Estimates for ideal, clean interfaces

ML-estimated r²SCAN+rVV10 run on palladium(111)/baryte-type barium sulfate (100) interface (remark: this method failed a lab check: a work of adhesion's change between two substrates) finished: work of interfacial separation per unit area = 0.59 J m-2
ML-estimated r²SCAN+rVV10 run on Pm-3m ThRh3(100) on I4/mmm MoSi2(101) finished: interface separation energy = 5.21 J m-2
ML-estimated r²SCAN+rVV10 run on P63/mmc AlTi4N3(0001) on R-3m RbTmS2(0001) (remark: this method failed a lab check: work of separation) finished: interface separation energy = 0.4 J m-2
ML-estimated r²SCAN+rVV10 run on film of tantalum(100) on tantalum oxynitride (100) (remark: this method failed a lab check: work of separation) finished: interface separation energy = 3 J m-2
ML-estimated r²SCAN+rVV10 run on film of TbHg(110) on Ru2Si(100) finished: interface separation energy = 3.73 J m-2
ML-estimated r²SCAN+rVV10 run on film of nickel antimonide (0001) on aluminum diboride (0001) finished: interface separation energy = 3.53 J m-2
ML-estimated r²SCAN+rVV10 run on film of lutetium(10-10) on ThIr5(0001) finished: interface separation energy = 5.88 J m-2
ML-estimated r²SCAN+rVV10 run on film of Mo3Ga(100) on YGa2(0001) finished: interface separation energy = 3.38 J m-2
ML-estimated r²SCAN+rVV10 run on film of hexagonal carbon(0001) on niobium digermanide (0001) finished: interface separation energy = 0.55 J m-2
ML-estimated r²SCAN+rVV10 run on film of rubidium azide (001) on indium arsenide (100) finished: interface separation energy = 0.81 J m-2
ML-estimated r²SCAN+rVV10 run on film of cadmium germanium arsenide (101) on thallium iodide (010) finished: interface separation energy = 0.26 J m-2
ML-estimated r²SCAN+rVV10 run on film of HoHg(100) on CuAu(001) finished: interface separation energy = 3.49 J m-2
ML-estimated r²SCAN+rVV10 run on film of osmium(0001) on ScAlN2(110) [wurtzite (10-10)] (remark: this method failed a lab check: work of separation) finished: interface separation energy = 2.57 J m-2
ML-estimated r²SCAN+rVV10 run on I4/mcm Hf2Si(101) on Im-3m Nb(110) finished: interface separation energy = 3.83 J m-2
ML-estimated r²SCAN+rVV10 run on P63/mmc Ti3Al(10-10) on Cmcm MgTi2O5(001) (remark: this method failed a lab check: work of separation) finished: interface separation energy = 3.37 J m-2
ML-estimated r²SCAN+rVV10 run on film of barium zinc oxysulfide (110) on ScPdSb(110) finished: interface separation energy = 1.58 J m-2
ML-estimated r²SCAN+rVV10 run on film of TbHg(110) on KPrS2(10-14) (remark: this method failed a lab check: work of separation) finished: interface separation energy = 0.98 J m-2
ML-estimated r²SCAN+rVV10 run on film of orthorhombic cesium lead bromide (010) on copper cadmium germanium selenide (001) finished: interface separation energy = 0.35 J m-2
ML-estimated r²SCAN+rVV10 run on Fm-3m Co(110) on R-3c Ti2O3(11-20) finished: interface separation energy = 2.75 J m-2
ML-estimated r²SCAN+rVV10 run on film of indium arsenide (110) on lanthanum zirconate (110) finished: interface separation energy = 0.55 J m-2
ML-estimated r²SCAN+rVV10 run on P6422 TaSi2(10-10) on Pnma Ca3SiO(100) (remark: this method failed a lab check: work of separation) finished: interface separation energy = 2.3 J m-2
ML-estimated r²SCAN+rVV10 run on film of lanthanum oxysulfide (0001) on silica(110) (I-42d) finished: interface separation energy = 2.55 J m-2
ML-estimated r²SCAN+rVV10 run on silver(001)/rock salt-type scandium nitride (001) interface (remark: this method failed its lab check) finished: work of interfacial separation per unit area = 1.04 J m-2
ML-estimated r²SCAN+rVV10 run on P63/mcm Sc5Ge3(0001) on F-43m GaP(111)B (remark: this method failed a lab check: work of separation) finished: interface separation energy = 2.8 J m-2
ML-estimated r²SCAN+rVV10 run on film of lithium(111) on barium hexafluorotitanate (11-20) (remark: this method failed a lab check: work of separation) finished: interface separation energy = 1.45 J m-2
ML-estimated r²SCAN+rVV10 run on film of diplatinum silicide (112) on niobium phosphide (101) finished: interface separation energy = 2.84 J m-2
ML-estimated r²SCAN+rVV10 run on Pm-3m FeNi3(111) on R-3m PdCoO2(01-15) finished: interface separation energy = 2.43 J m-2
ML-estimated r²SCAN+rVV10 run on cerium(001)/orthorhombic perovskite-type strontium hafnate (001) interface (remark: this method failed a lab check: a work of adhesion's change between two substrates) finished: work of interfacial separation per unit area = 1.8 J m-2
ML-estimated r²SCAN+rVV10 run on strontium(001)/rutile-type tin dioxide (110) interface (remark: this method failed a lab check: a work of adhesion's change between two substrates) finished: work of interfacial separation per unit area = 2.49 J m-2
ML-estimated r²SCAN+rVV10 run on Fm-3m Ir(100) on P6/mmm LaGa2(10-12) finished: interface separation energy = 4.05 J m-2
ML-estimated r²SCAN+rVV10 run on film of cobalt disilicide (111) on indium(101) finished: interface separation energy = 1.69 J m-2
ML-estimated r²SCAN+rVV10 run on Fm-3m ErSb(100) on Fm-3m TaC(100) finished: interface separation energy = 1.42 J m-2